Values estimated by a neural network for known or invented materials (not calculations):

Rh2Sn on CdSe(000-1) / ML-r2SCAN / interface energy: 0.74 J/m2
V<sub>2</sub>B<sub>3</sub> on top of AlSb(001) / ML-r2SCAN / interface energy: 1.71 J/m2
AuCu<sub>3</sub> on top of Si(111), with Te segregated at the interface / ML-r2SCAN / interface energy: 0.80 J/m2
Mg<sub>2</sub>Er on top of Si(001) / ML-r2SCAN / interface energy: -0.17 J/m2
Au3Cu on F-terminated diamond(001) / ML-r2SCAN / interface energy: -3.41 J/m2
RhSb on top of GaP(001) / ML-r2SCAN / interface energy: 0.89 J/m2
VIr<sub>3</sub> on top of BAs(001) / ML-r2SCAN / interface energy: 1.48 J/m2
Pt<sub>2</sub>Ga<sub>3</sub> on top of ZnS(001) / ML-r2SCAN / interface energy: 0.97 J/m2
IrSn on Si(001), with segregated Be / ML-r2SCAN / interface energy: 0.09 J/m2
WN on top of InAlAs<sub>2</sub>(110) / ML-r2SCAN / interface energy: -1.15 J/m2
Tb on top of AlGaN<sub>2</sub>(10-10) / ML-r2SCAN / interface energy: -2.12 J/m2
PtSi on top of CdSe(10-10) / ML-r2SCAN / interface energy: 0.84 J/m2
CuS on top of β-Ga<sub>2</sub>O<sub>3</sub>(001) / ML-r2SCAN / interface energy: 1.62 J/m2
Sr on top of GaN(0001) / ML-r2SCAN / interface energy: 0.61 J/m2
Zr<sub>5</sub>Si<sub>3</sub> on top of AlAs(110) / ML-r2SCAN / interface energy: 0.71 J/m2
NiGe on top of AlN(000-1) / ML-r2SCAN / interface energy: 2.15 J/m2